ML-r2SCAN gives Ag1 Y2 Zn3 [Fmmm] a plasma frequency of 4.54 eV.
ML-r2SCAN gives cesium dihydrogen phosphate (CsH2PO4) [Fdd2] (temperature: 300 K) an isotopically pure lattice thermal conductivity of 1.03 W/(m K).
ML-HSEsol gives Cd1 Fe2 O1 Te3 [Pmc2_1] a static dielectric constant of 13.2.
ML-r2SCAN+rVV10 predicts that P42/mnm SnO2(100) on R-3m RbErO2(0001) (remark: this method failed a lab check) has a work of separation of 0.56 J/m².
ML-r2SCAN+rVV10 gives the (210) surface of Ag2HgSiO4 [Pc] an ionization potential of 6.05 eV.
ML-r2SCAN with HSE06's shift predicts that Al22.2Si10.1Zr9.6O29.1N29.1 glass (remark: a learned potential made the glass; this method failed a lab check) has an estimated Tauc gap of 3.80 eV.
ML-r2SCAN predicts that P1 S2 Ti2 (0001) [P6_3/mmc] has a surface energy of 0.05 J/m².
ML-r2SCAN+rVV10 with HSE06 band edges predicts that Pca21 ZrO2(110) on F-43m AlP(110) has a valence offset (film less substrate) of -3.06 eV.
ML-r2SCAN+rVV10 with HSE06 band edges gives a Mg2Sn(111)/orthorhombic perovskite BaTiO3(100) stack a valence offset (film less substrate) of 3.64 eV.
ML-r2SCAN gives Au1 Ba8 In11 [R-3c] an electronic permittivity by r2SCAN of 15.7.
ML-r2SCAN+rVV10 with HSE06 band edges gives Cmce P(010) on Immm Rb2PtS2(001) a valence offset (film less substrate) of 0.29 eV.
ML-r2SCAN with HSE06 band edges predicts that Cl_O in K6 O7 Si2 [P2_1/c] (under the most favorable growth conditions for the defect) (remark: further charges may be stable) has a formation energy with Fermi level in mid gap of 1.59 eV.
ML-r2SCAN predicts that amorphous Lu84Mg9Zr7 oxynitride with 35% N (remark: a learned potential made the glass) has a static dielectric constant of 18.2.
ML-DD-r2SCANH with spin-orbit coupling gives O24 Sb1 Sr8 V3 Y4 [R3m] an estimated band gap of 4.92 eV.
ML-r2SCAN gives amorphous As33Nb23Se44 (remark: a learned potential made the glass) a static dielectric constant of 15.6.
ML-r2SCAN+rVV10 with HSE06 band edges gives F-43m GaSb(100) on I-42d CuBS2(103) a valence offset (film less substrate) of 1.41 eV.
ML-r2SCAN predicts that amorphous Ti52Mo31La9W8 (remark: a learned potential made the glass) has a formation energy of 0.19 eV/atom.
ML-r2SCAN gives Ag1 Na2 P1 [P6_3/mmc] a plasma frequency of 0.97 eV.
ML-r2SCAN+U predicts that the (0001) face of barium manganese niobate (Ba3MnNb2O9) [P-3m1] (from the bulk band edges) has an ionization potential of 3.05 eV.
ML-r2SCAN+U+rVV10 gives Ba4 F4 I6 Mn1 Rh1 [P-1] a hole mass of 4.5 m_e.
ML-r2SCAN+rVV10 predicts that Hf23B12.4O64.6 glass (remark: a learned potential made the glass) has a Young's modulus of 119 GPa.
ML-r2SCAN+U predicts that Ca1 Co1 Mg14 O16 [Pmmm] has an estimated band gap of 3.43 eV.
an ML model of the study of a defect (r2SCAN, against HSE06's band edges) predicts that Ru_i in Bi7 O18 Ta3 [P1] (remark: further charges may be stable) has a defect's formation energy in mid-gap, under the growth that favours it of 1.88 eV.
ML-r2SCAN gives Ni3 Zn1 [P6_3/mmc] a resistivity at 300 K of 7.9 μΩ cm.
ML-r2SCAN predicts that ordered Mg2Sn0.0625Si0.9375 [Im-3m] has a mean electron effective mass of 0.30 electron masses.
ML-r2SCAN predicts that MgSeO4 [Pnma] has a formation energy of -1.56 eV per atom.
ML-RPBE gives the (20-1) surface of Ba2V2O7 [C2/c] an adsorption energy of C by RPBE of 4.76 eV.
ML-r2SCAN+rVV10 with HSE06 band edges predicts that Ni_i in pentafluorophenylsilver (AgC6F5) [Cmcm] (under the most favorable growth conditions for the defect) (remark: further charges may be stable) has a formation energy with Fermi level in mid gap of 3.57 eV.
ML-r2SCAN+D3 gives arsenic-antimony-selenium-sulfur glass (32 at.% As, 35 at.% Sb, 5 at.% Se and 28 at.% S) (remark: a learned potential made the glass) an estimated gap without tail states of 1.33 eV.
ML-r2SCAN+U predicts that Co1 Hf1 O6 V1 [C2] has a mean electron effective mass of 4.0 electron masses.
ML-r2SCAN+rVV10 gives arsenic-tellurium-selenium glass (11 at.% As, 49 at.% Te and 40 at.% Se) (remark: a learned potential made the glass) a Young's modulus of 16.8 GPa.
ML-r2SCAN gives F7 K2 La1 Tl2 [P-1] a shear modulus of 10.6 GPa.